Neither calculated nor measured, every value below is a machine-learned model's estimate of what the named method would find. Some random noise has been added.

The separation energy per unit area (after relaxation, impurity kept on the side that minimizes the energy) for the CuPd(110)-on-Mo₂N(001) interface carrying H at a dose of 1.4e15 cm^-2 (remark: not checked against measurements), according to ML-r²SCAN, is 1.87 J m⁻².
Checked the ML-HSE complex binding energy (energy released on pairing) for neutral pair from neutral constituents for Bi on O's site next to Bi on O's site in tetragonal SrTiO3 (I4/mcm) and got 1.84 eV.
The association energy (neutral pair from neutral constituents, positive = bound) for Au on Ge's site next to Cd on Ge's site in zinc-blende SiGe (F-43m, an ordered alloy), according to ML-HSE, is about 0.5 eV.
Next is an Au–Li defect pair (Au(Ge)–Li(i)) in diamond-cubic germanium, where ML-HSE puts the E_b (isolated defects minus complex) for neutral pair from neutral constituents at 1.04 eV.
For the interfacial segregation energy for the C interstitial at the interface between Os (hcp) and Si(001) (remark: an idealized interface), the ML-r²SCAN value is -2.8 eV.
Question: For Mo-terminated Mo₂B(001) covered first with O at an areal density of 12.3 nm^-2 and then with Au(111) (remark: not checked against measurements), what is the relaxed work of separation (cost per unit area of detaching the film, with the impurity on the more favourable face) in ML-r²SCAN? Answer: 0.18 J m⁻².
The table lists the ML-r2SCAN+rVV10 relaxed work of separation (impurity left on the energetically preferred surface) for the Cr(110)/baddeleyite-type HfO₂(111) boundary decorated with F at 0.50 monolayer coverage (remark: this method failed a lab check: a work of adhesion's change between two substrates) as about 1.4 J m⁻².
The ML-HSE pair binding energy (positive means attraction) for neutral pair from neutral constituents for a complex of a Bi dopant on a B site and a Mo dopant on a B site in zinc blende boron nitride is 0.3 eV.
The ML-r²SCAN result for the interface segregation energy of a single Ni interstitial located at the Si(001)/a-Lu₀.₈Ti₀.₂O₁.₆ boundary (remark: an idealized interface; a learned potential made the glass) is about -0.1 eV.
Checked the ML-HSE incremental interstitial binding energy for the defect in diamond-cubic Ge (Fd-3m) made by adding one N atom in an interstitial position to a vacant site bordered by three As in substitutional positions (remark: all defects neutral) and got 1.38 eV.
In ML-HSE, the binding energy (positive if they attract) (between neutral defects) associated with a bromine–copper defect pair (Br_O–Cu_In) in cubic In2O3 is about 2.7 eV.
